Rough figures, taken from calculations and perturbed at random

We ran approximate DFT (r2SCAN) on the Mg–vacancy pair moving on the Zn sublattice in zincblende zinc sulphide (doubly negative) and found that its E_m (3D) is 1.16 eV. We ran approximate DFT (r2SCAN) on diffusion of interstitial Hf in garnet YAG (net charge +4) (remark: r2SCAN's barrier changed by -0.31 eV from the smaller supercell to the larger, so it may not be converged in the cell's size; In r2SCAN a form with the displaced host atom further from the guest, or the host further rearranged, lies up to 0.2 eV below the lowest compact form) and found that its E_m (3D) is 1.9 eV. We ran approximate DFT (r2SCAN) on Zn migration by the interstitial mechanism in GaAs in F-43m (zinc-blende, charge +2) and found that its E_m (3D) is 0.31 eV. We ran approximate DFT (r2SCAN) on diffusion of interstitial Mo in anatase titanium dioxide (net charge +6) and found that its E_m (3D) is 3.07 eV. We ran approximate DFT (r2SCAN) on diffusion of interstitial Ta in corundum aluminum oxide (doubly positive, unpaired electrons: 1) and found that its migration barrier along [0 0 1] is 2.9 eV. When the Al–vacancy pair moving on the In sublattice in zincblende indium phosphide (triply negative) is calculated with approximate DFT (r2SCAN), the E_m (3D) is 2.25 eV. We ran approximate DFT (r2SCAN) on N migration by the vacancy mechanism in GaP in F-43m (zinc-blende, on P's site, paired with a vacancy of P, charge -1) and found that its E_m (3D) is 2.26 eV. We ran approximate DFT (r2SCAN) on Cr migration by the interstitial mechanism in BN in P63/mmc (hexagonal, charge 0) (remark: At the highest saddle the closed shell isn't the lowest electronic state; If the spin changes on the way, to 4 unpaired electrons, the barrier in r2SCAN could be as low as 0.35 eV; If the spin changes on the way, to 4 unpaired electrons, the barrier in HSE06 could be as low as 0.19 eV; If the spin changes on the way, to 2 unpaired electrons, the barrier in r2SCAN in the smaller cell could be as low as 1.31 eV) and found that its E_mig within the (0 0 1) plane is 2.4 eV. We ran approximate DFT (r2SCAN) on diffusion of interstitial Si in bulk 2H-tungsten disulfide (net charge 0) and found that its E_mig within the (0 0 1) plane is 0.74 eV. When diffusion of interstitial Mn in polar orthorhombic hafnia (net charge 0, unpaired electrons: 1) is calculated with approximate hybrid DFT (HSE06) (remark: If the spin changes on the way, to 3 unpaired electrons, the barrier in r2SCAN could be as low as 1.61 eV; If the spin changes on the way, to 3 unpaired electrons, the barrier in HSE06 could be as low as 1.47 eV), the migration barrier along [0 0 1] is 2.19 eV. We ran approximate DFT (r2SCAN) on the Ge–vacancy pair moving on the Si sublattice in 3C-silicon carbide (net charge 0, unpaired electrons: 2) and found that its E_m (3D) is 4.69 eV. When diffusion of interstitial Ti in zircon-type ZrSiO4 (doubly positive, unpaired electrons: 2) is calculated with approximate hybrid DFT (HSE06), the migration barrier along [0 0 1] is 0.02 eV. When diffusion of interstitial In in diamond-cubic carbon (singly positive) is calculated with approximate hybrid DFT (HSE06) (remark: In r2SCAN a form with the displaced host atom further from the guest, or the host further rearranged, lies up to 0.6 eV below the lowest compact form; At the highest saddle the closed shell isn't the lowest electronic state; If the spin changes on the way, to 2 unpaired electrons, the barrier in r2SCAN could be as low as 4.68 eV; If the spin changes on the way, to 2 unpaired electrons, the barrier in HSE06 could be as low as 4.81 eV), the E_m (3D) is 5.5 eV. When diffusion of interstitial Hf in zincblende zinc telluride (singly positive, unpaired electrons: 3) is calculated with approximate DFT (r2SCAN) (remark: The search reached its limit of time before it had tried every likely hop, so a lower path is likelier than usual; If the spin changes on the way, to 1 unpaired electrons, the barrier in r2SCAN could be as low as 0.99 eV), the E_m (3D) is 1.41 eV. When diffusion of interstitial Pt in β-gallium(III) oxide (doubly positive) is calculated with approximate DFT (r2SCAN), the migration barrier along [0 1 0] is 1.31 eV. When the Cl–vacancy pair moving on the O sublattice in bixbyite scandia (singly positive) is calculated with approximate DFT (r2SCAN) (remark: At the lowest form or the saddle a carrier is only weakly bound, and spreads over much of the supercell), the E_m (3D) is 2.82 eV. When the F–vacancy pair moving on the O sublattice in rutile tin dioxide (singly positive) is calculated with approximate DFT (r2SCAN) (remark: The lowest form has the vacancy as far from the guest as the definition allows, so they may repel, and be kept together only by the definition; In r2SCAN, at the highest saddle, a mostly filled level lies 0.13 eV above the host's conduction edge, so with that method's gap the defect may not hold this charge there), the E_m (3D) is 2.24 eV. When the Al–vacancy pair moving on the Zr sublattice in tetragonal zirconium dioxide (net charge -5) is calculated with approximate DFT (r2SCAN) (remark: The guest and the vacancy have formal charges of one sign, so they may repel, and be kept together only by the definition; With this defect the whole of the smaller supercell can distort from the tetragonal structure, and fall in r2SCAN by 0.8 eV; The lowest form's or the saddle's largest moves, in the smaller cell and then in HSE06, add up to over 0.8 Å, so HSE06's value is less sure), the migration barrier along [0 0 1] is 2.19 eV. When diffusion of interstitial O in fcc rhodium metal is calculated with approximate DFT (r2SCAN), the E_m (3D) is 1.41 eV. When As migration by the interstitial mechanism in CdTe in F-43m (zinc-blende, charge -1) is calculated with approximate hybrid DFT (HSE06), the E_m (3D) is 0.76 eV. When the Pd–vacancy pair moving on the Ru sublattice in hcp ruthenium is calculated with approximate DFT (r2SCAN), the E_m (3D) is 2.73 eV. When the Ca–vacancy pair moving on the Mg sublattice in rocksalt magnesium oxide (doubly negative) is calculated with approximate DFT (r2SCAN), the E_m (3D) is 1.93 eV. We ran approximate DFT (r2SCAN) on diffusion of interstitial H in orthorhombic yttrium fluoride (singly negative) and found that its E_m (3D) is 0.38 eV. We ran approximate DFT (r2SCAN) on diffusion of interstitial vanadium in tetragonal tin monoxide (triply positive) (remark: The search reached its limit of time before it had tried every likely hop, so a lower path is likelier than usual; r2SCAN's barrier changed by +0.93 eV from the smaller supercell to the larger, so it may not be converged in the cell's size; The lowest form's or the saddle's largest moves, in the smaller cell and then in HSE06, add up to over 0.8 Å, so HSE06's value is less sure) and found that its E_mig within the (0 0 1) plane is 2.06 eV. When diffusion of interstitial Ni in orthorhombic disilicon dinitride oxide (singly positive, unpaired electrons: 1) is calculated with approximate DFT (r2SCAN), the migration barrier along [0 0 1] is 0.04 eV. We ran approximate DFT (r2SCAN) on diffusion of interstitial Co in ordered zincblende Si0.5Ge0.5 (net charge 0, unpaired electrons: 1) (remark: The lowest form's or the saddle's largest moves, in the smaller cell and then in HSE06, add up to over 0.8 Å, so HSE06's value is less sure; In HSE06 the form with 3 unpaired electrons is 0.11 eV lower, and its own barrier is 0.89 eV) and found that its E_m (3D) is 0.98 eV. When Al migration by the interstitial mechanism in CaF2 in Fm-3m (fluorite-type, charge +1) is calculated with approximate DFT (r2SCAN), the E_m (3D) is 1.31 eV. When the Si–vacancy pair moving on the Al sublattice in wurtzite aluminum nitride (doubly negative) is calculated with approximate hybrid DFT (HSE06), the E_mig within the (0 0 1) plane is 3.22 eV. When Fe migration by the interstitial mechanism in ZnSe in F-43m (zinc-blende, charge +2, unpaired electrons: 4) is calculated with approximate DFT (r2SCAN), the E_m (3D) is 0.25 eV. When In migration by the interstitial mechanism in WSe2 in P63/mmc (bulk 2H, charge +1) is calculated with approximate DFT (r2SCAN) (remark: r2SCAN's barrier changed by -0.24 eV from the smaller supercell to the larger, so it may not be converged in the cell's size), the E_mig within the (0 0 1) plane is 1.61 eV. We ran approximate DFT (r2SCAN) on diffusion of interstitial Ni in ordered zincblende In0.5Ga0.5As (net charge 0) and found that its E_m (3D) is 0.17 eV. When Mn migration by the interstitial mechanism in Y2O3 in Ia-3 (bixbyite, charge +2, unpaired electrons: 5) is calculated with approximate DFT (r2SCAN), the E_m (3D) is 0.86 eV.